These calculated values have been blurred a little, so none is exact

Compound, Space group, System, Functional, Result
m-ZrO2, -, hydrogen interstitial neighboring a carbon substitutional on oxygen, approximate HSE, (+/-) charge transition level above the VBM 2.87 eV
diamond-cubic Ge, Fd-3m, Si on Ge's site next to a vacancy of Ge, approximate HSE, "binding energy ((Si(Ge)–V(Ge))^2- formed from Si(Ge)^0 + V(Ge)^2-, energy cost of separating the pair) -0.33 eV"